Surrogate-model predictions

[surrogate r2SCAN+rVV10] hexagonal Ru (0001)/CsCl-type YAg (100) interface: work of separation W_sep = 3.77 J/m2
[surrogate r2SCAN+rVV10] V(110) on TaC(110) (rock salt structure) (remark: this method has passed no lab check, and failed one on pairs that react): work of separation W_sep = 5.59 J/m2
[surrogate r2SCAN+rVV10] face-centered cubic Au (111)/tetragonal Ba2TiSi2O8 (110) interface (remark: this method failed a lab check: work of separation): work of separation W_sep = 1.07 J/m2
[surrogate r2SCAN+rVV10] Ag (001) coating on antifluorite-structured Li2O (111) (remark: this method failed a lab check: a work of adhesion's change between two substrates): work of separation W_sep = 0.67 J/m2
[surrogate r2SCAN+rVV10] R-3m KNdTe2(10-14) on I-42d MgSiAs2(110): work of separation W_sep = 0.47 J/m2
[surrogate r2SCAN+rVV10] tetragonal Pt2Si (101)/rhombohedral KLaO2 (10-14) interface (remark: this method failed a lab check: work of separation): work of separation W_sep = 1.04 J/m2
[surrogate r2SCAN+rVV10] CaF2-type NiSi2 (111)/tetragonal SrCu2O2 (100) interface (remark: this method failed a lab check: work of separation): work of separation W_sep = 1.63 J/m2
[surrogate r2SCAN+rVV10] Pm-3n Nb3Te(100) on Fm-3m BaF2(111) (remark: this method failed a lab check: work of separation): work of separation W_sep = 0.76 J/m2
[surrogate r2SCAN+rVV10] cubic YSe (100)/tetragonal FePt (001) interface: work of separation W_sep = 2.16 J/m2
[surrogate r2SCAN+rVV10] hexagonal CuS (0001)/pyrochlore Bi2Ru2O7 (111) interface: work of separation W_sep = 1.73 J/m2
[surrogate r2SCAN+rVV10] Fe (110) coating on tugarinovite-structured WO2 (100) (remark: this method has passed no lab check, and failed one on pairs that react): work of separation W_sep = 2.57 J/m2
[surrogate r2SCAN+rVV10] α-Co2Si (101)/trirutile ZnSb2O6 (101) interface (remark: this method failed a lab check: work of separation): work of separation W_sep = 1.98 J/m2
[surrogate r2SCAN+rVV10] P63/mmc Ti3Al(0001) on P3121 AlPO4(0001) (remark: this method failed a lab check: work of separation): work of separation W_sep = 2.08 J/m2
[surrogate r2SCAN+rVV10] face-centered cubic Pd (111)/cubic Li2Se (111) interface (remark: this method failed a lab check: work of separation): work of separation W_sep = 1.13 J/m2
[surrogate r2SCAN+rVV10] P63/mmc Zn(0001) on P63mc CdBr2(0001) [4H polytype] (remark: this method failed a lab check: work of separation): work of separation W_sep = 0.28 J/m2
[surrogate r2SCAN+rVV10] hexagonal Pt2B (0001)/rhombohedral Al6Ge5 (10-11) interface (remark: this method failed a lab check: work of separation): work of separation W_sep = 3.15 J/m2